Estimated by a model fitted to DFT

Calculations on a defect pair of interstitial vanadium and interstitial copper in θ-aluminum(III) oxide in C2/m with ML-predicted HSE06 yield a binding energy of the complex for Cu_i¹⁺ + vanadium_i²⁺ ⇌ (Cu_i–vanadium_i)³⁺ (positive = bound) of -0.7 eV. Calculations on the Mg_Si-N_i pair in 4H-SiC with estimated HSE06 yield a binding energy (positive if they attract) (Mg_Si(-1) + N_i(0) → Mg_Si–N_i(-1)) of 1.82 eV. With ML-HSE06, we obtain for Ti on Hf's site next to interstitial H in polar orthorhombic HfO2 a pair binding energy for a Fermi level at the conduction band's bottom of -0.02 eV. Calculations on a N_i interstitial beside a Li atom occupying a Ga site in wurtzite GaN with ML-predicted HSE06 yield a binding energy (positive if they attract) (between neutral defects) of 4.07 eV. With surrogate HSE06, we obtain for the 1NN complex of W on the Zr sublattice with a single P atom replacing Zr in HfZrO4 in Pc (an ordered alloy) a pair binding energy at total charge -5 of -0.07 eV. Calculations on the N_O-Cu_i pair in α-quartz SiO2 in P3221 with surrogate HSE06 yield an association energy for N_O(-1) + Cu_i(+1) → N_O–Cu_i(0) of 2.01 eV.